Machine-learning estimates, not calculations

ML-HSE06 gives the S_As-Cu_i pair in zinc-blende AlAs a binding energy when E_F lies at the valence band's top of -0.36 eV.
ML-predicted HSE06 predicts that In occupying one Zr site next to substitutional Ba on the Zr site in monoclinic ZrO2 has an energy gain upon Ba_Zr(+1) + In_Zr(-1) → Ba_Zr–In_Zr(0) of 0.96 eV.
ML-r2SCAN gives La migration by the interstitial mechanism in SiGe (F-43m) (ordered zinc-blende, charge +1) a migration enthalpy of 1.68 eV.
ML-predicted HSE06 hybrid DFT predicts that the vanadium interstitial neighboring a substitutional chlorine atom in cubic diamond (C) has a binding energy of the complex ((Cl_C–vanadium_i) (q = +1) from Cl_C (q = 0) + vanadium_i (q = +1), positive means attraction) of 3.38 eV.
ML-HSE06 gives Si at a Hf site beside an In_Hf substitution in HfZrO4 (Pc) (an ordered alloy) a neutral complex dissociation energy of 0.82 eV.
ML-predicted HSE06 gives the Se_O-Li_i pair in monoclinic HfO2 a binding energy for Se_O(0) + Li_i(-1) → Se_O–Li_i(-1) of 0.49 eV.
ML-r2SCAN gives mobile interstitial Ga with charge +3 in SiO2 (P3221) (α-quartz) an activation energy for migration of 0.19 eV.
surrogate r2SCAN predicts that the +1 state of mobile interstitial Zr in zinc-blende ZnS has an energy barrier for diffusion (excluding formation) of 1.13 eV.
surrogate r2SCAN gives the interstitial Ru atom in the +1 charge state in InGaAs2 (P-4m2) (ordered zinc-blende) a hopping barrier for long-range diffusion of 0.58 eV.
ML-HSE06 predicts that Cu on La's site next to interstitial Fe in hexagonal La2O3 (remark: shallow levels aren't counted) has a distance of the +3/+2 level below the conduction band of 4.25 eV.
ML-predicted HSE06 predicts that substitutional W on the Sr sublattice beside Fe on the Sr site in tetragonal SrTiO3 (remark: shallow levels aren't counted) has a transition level below conduction band (+2/+1) of 0.5 eV.
surrogate HSE06 predicts that substitutional Al on the B site in the first coordination shell of Si at a site normally held by As in zinc-blende BAs has a binding energy with the Fermi level at the valence band's top of 0.01 eV.
ML-HSE06 predicts that nitrogen at an arsenic site beside fluorine on the arsenic site in zinc-blende GaAs (remark: shallow levels aren't counted) has a 0/-2 transition level relative to the CBM (downward) of 0.04 eV.
ML-estimated HSE06 gives a nearest-neighbor pair of phosphorus in place of one gallium atom and iron at a gallium site in wurtzite GaN a neutral binding energy of 1.25 eV.
ML-predicted r2SCAN predicts that As migration by the vacancy mechanism in Ag (Fm-3m) (fcc, on Ag's site, paired with a vacancy of Ag) has a hopping barrier for long-range diffusion of 0.53 eV.
ML-predicted HSE06 predicts that As on S's site next to interstitial Fe in molybdenite (MoS2) (P63/mmc) has a binding energy for As_S(-1) + Fe_i(+1) → As_S–Fe_i(0) of 0.65 eV.